Within ML-r²SCAN, SnNiTi (space group F4̄3m) is found to have a maximum shear piezoelectric coefficient d of 9 pC/N.

Within ML-r²SCAN, Li₂Ca₂C₃O₉ (space group Amm2) is found to have a maximum shear piezoelectric coefficient d of 4 pC/N.

Within ML-r²SCAN+rVV10 and r²SCAN, Ba₅Na₄Si₅Ag₆Se₂₀ (space group P1) is found to have a maximum shear piezoelectric coefficient d of 11 pC/N.

K₂CaSiSe₄ (space group I222) was studied in ML-r²SCAN+rVV10 and r²SCAN, where its maximum shear piezoelectric coefficient d equals 48 pC/N.

Within ML-r²SCAN+U, MgP₂O₇ (space group P2₁) is found to have a maximum shear piezoelectric coefficient d of 10 pC/N.

ordered CdSnAs₀.₅P₁.₅ (space group C2) was studied in ML-r²SCAN+rVV10 and r²SCAN, where its maximum shear piezoelectric coefficient d equals 2.3 pC/N.

Y5Pu2O12 (space group Pmn21) was studied in ML-r²SCAN+U and HSE06, where its maximum shear piezoelectric coefficient d equals 5 pC/N.

Li₈GeO₆ (space group P6₃cm) was studied in ML-r²SCAN, where its maximum shear piezoelectric coefficient d equals 0.6 pC/N.

Within ML-r²SCAN+rVV10 and r²SCAN, ordered Mg₀.₅Zn₀.₅Te₀.₅S₀.₅ (space group R3m) is found to have a maximum shear piezoelectric coefficient d of 5 pC/N.

AsO₂ (space group P2₁) was studied in ML-r²SCAN+rVV10 and r²SCAN, where its maximum shear piezoelectric coefficient d equals 15 pC/N.

Within ML-r²SCAN+rVV10 and r²SCAN, SiAs₄Se₈ (space group P4₃22) is found to have a maximum shear piezoelectric coefficient d of 12 pC/N.

Within ML-r²SCAN+U and HSE06, TiNiGeO₅ (space group Cc) is found to have a maximum shear piezoelectric coefficient d of 14 pC/N.

Within ML-r²SCAN+U and HSE06, Cr₂MnCuO₆ (space group R3) is found to have a maximum shear piezoelectric coefficient d of 5 pC/N.

Within ML-r²SCAN, SnHgK₂SeO₃ (space group Cm) is found to have a maximum shear piezoelectric coefficient d of 27 pC/N.

Within ML-r²SCAN, SmAl₃B₄O₁₂ (space group R32) is found to have a maximum shear piezoelectric coefficient d of 14 pC/N.

Within ML-r²SCAN+U and HSE06, NaLaSWO₆ (space group P2₁) is found to have a maximum shear piezoelectric coefficient d of 16 pC/N.

Within ML-r²SCAN+rVV10 and r²SCAN, ordered NaInTe₀.₅Se₁.₅ (space group C2) is found to have a maximum shear piezoelectric coefficient d of 31 pC/N.

Within ML-r²SCAN, ordered Al₀.₅In₀.₅Zn₂AgO₄ (space group P2) is found to have a maximum shear piezoelectric coefficient d of 13 pC/N.

CsMg2GaO4 (space group I-42m) was studied in ML-r²SCAN, where its maximum shear piezoelectric coefficient d equals 9 pC/N.

BeLi₂Na₆Ge₇S₁₉ (space group C222₁) was studied in ML-r²SCAN+U and HSE06, where its maximum shear piezoelectric coefficient d equals 12 pC/N.

Mo₂BaSeO₉ (space group P2₁) was studied in ML-r²SCAN, where its maximum shear piezoelectric coefficient d equals 25 pC/N.

BiAgTeSe (space group Cc) was studied in ML-r²SCAN+rVV10 and r²SCAN, where its maximum shear piezoelectric coefficient d equals 68 pC/N.

AlMgDy₃S₇ (space group P6₃) was studied in ML-r²SCAN, where its maximum shear piezoelectric coefficient d equals 10 pC/N.

Within ML-r²SCAN, Ag₂Sc₂O₂SeS (space group P4mm) is found to have a maximum shear piezoelectric coefficient d of 11 pC/N.

Within ML-r²SCAN, BiKGe₂S₆ (space group P2₁) is found to have a maximum shear piezoelectric coefficient d of 25 pC/N.

RaAlF5 (space group I-42m) was studied in ML-r²SCAN, where its maximum shear piezoelectric coefficient d equals 17 pC/N.

ordered Ga₀.₂Al₀.₈Sb (space group P6̄2c) was studied in ML-r²SCAN, where its maximum shear piezoelectric coefficient d equals 2.8 pC/N.

ZnCd2S3 (space group R3m) was studied in ML-r²SCAN, where its maximum shear piezoelectric coefficient d equals 9 pC/N.

Within ML-r²SCAN, ScAgS2 (space group P-421m) is found to have a maximum shear piezoelectric coefficient d of 9 pC/N.

Zn₃ScAs₃ (space group P6₃mc) was studied in ML-r²SCAN, where its maximum shear piezoelectric coefficient d equals 13 pC/N.

Ac₄SiPd₂CO₁₂ (space group P2₁) was studied in ML-r²SCAN, where its maximum shear piezoelectric coefficient d equals 10 pC/N.

Within ML-r²SCAN, In₂BaCsH₉ (space group Pna2₁) is found to have a maximum shear piezoelectric coefficient d of 13 pC/N.